rhombohedral P2SnS4 (R-3m, #166)
functional: ML-hybrid DFT (HSE06)
estimated min. direct gap (incl. SOC): 1.77 eV

Li42YTa3P7N6Cl21 (I4/m)
functional: ML-hybrid DFT (HSE06)
estimated min. direct gap (incl. SOC): 2.76 eV

BaAl2GeS6 (P1)
functional: ML-r2SCAN+rVV10
estimated min. direct gap (incl. SOC): 3.23 eV

monoclinic H4C4SN7O6 (P21/c, #14)
functional: ML-r2SCAN+rVV10
estimated min. direct gap (incl. SOC): 1.96 eV

triclinic CsTiPSe5 (P-1, #2)
functional: ML-hybrid DFT (HSE06)
estimated min. direct gap (incl. SOC): 1.68 eV

orthorhombic Al2TiO4F2 (Pnma, #62)
functional: ML-hybrid DFT (HSE06)
estimated min. direct gap (incl. SOC): 5.06 eV

K2U2W2O13 (P1)
functional: ML-hybrid DFT (HSE06)
estimated min. direct gap (incl. SOC): 3.49 eV

Li7Ti12NbO30 (Imm2)
functional: ML-DFT (r2SCAN)
estimated min. direct gap (incl. SOC): 3.23 eV

monoclinic rubidium potassium thallium bromide (Rb2KTlBr4) (P2/m, #10)
functional: ML-hybrid DFT (HSE06)
estimated min. direct gap (incl. SOC): 4.39 eV

rhombohedral hafnium tin oxide (HfSn6O8) (R-3, #148)
functional: ML-hybrid DFT (HSE06)
estimated min. direct gap (incl. SOC): 2.78 eV

rhombohedral strontium bismuth tin oxide (SrBi2SnO6) (R3, #146)
functional: ML-DFT (r2SCAN)
estimated min. direct gap (incl. SOC): 2.87 eV

rhombohedral thallium cadmium tin bromide (Tl2CdSnBr6) (R-3, #148)
functional: ML-hybrid DFT (HSE06)
estimated min. direct gap (incl. SOC): 2.79 eV

orthorhombic Na2SeO3 (Ibca, #73)
functional: ML-hybrid DFT (HSE06)
estimated min. direct gap (incl. SOC): 5.59 eV

trigonal Cs3RbTb4Ge2Te8Pb4 (P-3, #147)
functional: ML-r2SCAN+rVV10
remark: 4f levels left out
estimated min. direct gap (incl. SOC): 0.72 eV

orthorhombic InBS3 (Pnma, #62)
functional: ML-GW (G₀W₀@r2SCAN)
estimated min. direct gap (incl. SOC): 3.32 eV

CdSb2Se3I2 (C2/m)
functional: ML-r2SCAN+rVV10
estimated min. direct gap (incl. SOC): 1.33 eV